1. RhPt2 (space group Fm-3m, cubic): ML-r²SCAN formation energy 0.01 eV/atom
2. Pb2Ti3O8 (space group C2/m), Cr on Ti's site, in the growth that favours it most: ML-r²SCAN+rVV10 with HSE06 band edges (remark: further charges may be stable) formation energy with Fermi level in mid gap -0.34 eV
3. Li2Sn2Se3 (space group R-3m, rhombohedral): ML-HSE06+D3 (remark: without LO-TO splitting) highest zone-center phonon frequency 346 cm-1
4. Y2NiPd3Ga4 (space group P-4m2, tetragonal), (001) facet: ML-r²SCAN surface energy 1.44 J/m2
5. GaAs0.375Sb0.625/Ga0.8125Al0.1875Sb0.9375P0.0625 on GaSb(001): ML-HSE06 + SOC (remark: this method failed a lab check) electron barrier from the first layer into the second 0.50 eV
6. Nb3Pb/AlN(000-1) contact: ML-r²SCAN with HSE06 band edges (remark: this method failed a lab check) electron barrier 2.23 eV
7. ZrSc7O10 (space group P321), (10-10) surface: ML-r²SCAN surface energy 1.33 J/m2
8. HfN/GaP(100) contact: ML-r²SCAN with HSE06 band edges (remark: this method failed a lab check) electron barrier 1.13 eV